Machine-learning estimates, not calculations

Within ML-estimated HSE06, a pair made of an interstitial Cr atom and substitutional N on the O site in corundum (Al2O3) (remark: shallow levels aren't counted) is found to have a (4+/5+) thermodynamic transition level above the valence band edge of 0.14 eV.

Ca on Si's site next to Sc on C's site in 3C-SiC in F-43m was studied in ML-estimated HSE06, where its Eb (EF at the CBM, energy cost of separating the pair) equals 0.57 eV.